Values estimated by a neural network (not simulated directly)

ML-r2SCAN meta-GGA run on Ba₂Pd₂Ag [Fdd2] finished: lowest plasma frequency = 2.19 eV